The following values are all machine-learning estimates of the named functional's results, rather than calculations or measurements. Some random noise has been added.

The ML-HSE06 result for the total complex binding energy (summed formation energies of the neutral constituents minus that of the neutral cluster) of a vacancy with one N and two Ga on neighbouring lattice sites in germanium is 2.88 eV.
For the complex formed when a single vanadium interstitial joins a monovacancy with three Al substituted in its first shell in germanium (remark: all defects neutral), the interstitial-to-cluster binding energy at the ML-HSE06 level of theory is 2.90 eV.
As for a single Al interstitial attached to a single Bi2V defect in silicon (remark: all defects neutral), the binding energy of the added interstitial with ML-HSE06 comes out at 4.0 eV.
ML-HSE06 predicts the trap binding energy (last interstitial only, all species neutral, positive if trapped) for a vacancy decorated with four Mg on adjacent substitutional sites in germanium with an interstitial Mn atom attached to be 2.4 eV.
Note that the ML-HSE06 neutral-pair binding energy (positive when the pair is more stable than its separate neutral parts) for the Ga-on-Ge substitution and Ba occupying one Ge site on neighbouring sites in SiGe (F-43m) is 0.52 eV.
Next is a substitutional Co atom adjacent to one Cu atom in an interstitial position in silicon, where ML-HSE06 puts the defect-pair binding energy (all species neutral, positive for attraction) at about 2.07 eV.
With exchange and correlation described by ML-HSE06, the neutral-pair binding energy for a pair of adjacent defects in SiGe, ordered as zinc blende (the real alloy is random) comprising interstitial Cr and the La_Si substitutional defect is 2.01 eV.
Using ML-HSE06, we find that the sequential binding energy (energy with which the preformed neutral cluster holds one further neutral interstitial) for interstitial Ta held at a monovacancy with three In substituted in its first shell in Si (Fd-3m) is 1.2 eV.
Estimated sequential binding energy (energy with which the preformed neutral cluster holds one further neutral interstitial) for interstitial Li attached to the vacancy-centred Zn2V cluster in Si (Fd-3m) (ML-HSE06): 1.38 eV.
